Machine-learning estimates, not calculations

With ML-predicted r2SCAN+rVV10, we obtain for tetragonal Pt₃Ge(101) on a matlockite-type neodymium oxychloride (001) substrate (remark: this method failed a lab check: work of separation) a work of separation (WoS) of 0.5 J/m2.

Calculations on Pnma SrRuO3(100) on Cmc21 BaMgF4(010) with ML-predicted r2SCAN+rVV10 (remark: this method failed a lab check: work of separation) yield a work of separation (WoS) of 1.15 J/m2.

With ML-predicted r2SCAN+rVV10, we obtain for P-3m1 SnS2(0001) on Fd-3m C(111) a work of separation (WoS) of 1.45 J/m2.

Calculations on B2 SmRh(110) on a tetragonal titanium trialuminide (112) substrate with ML-predicted r2SCAN+rVV10 yield a work of separation (WoS) of 2.9 J/m2.

With ML-predicted r2SCAN+rVV10, we obtain for R-3c InF3(01-12) on P63/mmc BN(0001) a work of separation (WoS) of 0.27 J/m2.

With ML-predicted r2SCAN+rVV10, we obtain for face-centered cubic palladium(111) on a t-ZrO₂(101) substrate (remark: this method failed a lab check: work of separation) a work of separation (WoS) of 1.4 J/m2.

With ML-predicted r2SCAN+rVV10, we obtain for R32 Ni3S2(01-12) on Pm-3m LaMg(100) a work of separation (WoS) of 3.36 J/m2.

With ML-predicted r2SCAN+rVV10, we obtain for P63/mmc Re(10-11) on Pm-3m Ni3Si(100) a work of separation (WoS) of 5.95 J/m2.

With ML-predicted r2SCAN+rVV10, we obtain for La(001) on Ta-ended TaN(10−11) (tungsten carbide structure) (remark: this method has passed no lab check, and failed one on pairs that react) an interfacial cleavage energy of 2.77 J/m2.

Calculations on trigonal lanthanum oxide (0001) on a tetragonal lead chlorofluoride (001) substrate with ML-predicted r2SCAN+rVV10 yield a work of separation (WoS) of 0.43 J/m2.

Calculations on hexagonal tungsten mononitride (0001) on a cubic zinc aluminate (111) substrate with ML-predicted r2SCAN+rVV10 (remark: this method failed a lab check: work of separation) yield a work of separation (WoS) of 3.5 J/m2.

Calculations on rhombohedral PtTe(0001) on an orthorhombic copper diselenide (001) substrate with ML-predicted r2SCAN+rVV10 yield a work of separation (WoS) of 0.45 J/m2.